Values estimated by a neural network:

Au dissolved in Cu at 550 K by ML-r2SCAN meta-GGA → free energy change per solute atom on segregation from the bulk to grain boundaries -0.33 eV
Sc dissolved in Cu at 750 K by ML-r2SCAN meta-GGA → free energy change per solute atom on segregation from the bulk to grain boundaries -0.79 eV
K dissolved in Ni at 850 K by ML-r2SCAN meta-GGA → free energy change per solute atom on segregation from the bulk to grain boundaries -1.97 eV
Cl dissolved in Ti at 600 K by ML-r2SCAN meta-GGA → free energy change per solute atom on segregation from the bulk to grain boundaries -0.38 eV